Machine-learning estimates, not calculations

cubic CoGa (110) on an orthorhombic Bi₂O₂S (021) substrate by ML-r2SCAN+rVV10 (remark: this method failed a lab check: work of separation) → work of separation W_sep 0.85 J/m^2
1T'-MoTe₂ (001) on a CrB-type NiB (010) substrate by ML-r2SCAN+rVV10 → work of separation W_sep 0.82 J/m^2
B2 TiTc (111) on a L12 NbIr₃ (110) substrate by ML-r2SCAN+rVV10 → work of separation W_sep 5.92 J/m^2
orthorhombic Ta₅B₆ (010) on a cubic GaN (110) substrate by ML-r2SCAN+rVV10 (remark: this method failed a lab check: work of separation) → work of separation W_sep 2.77 J/m^2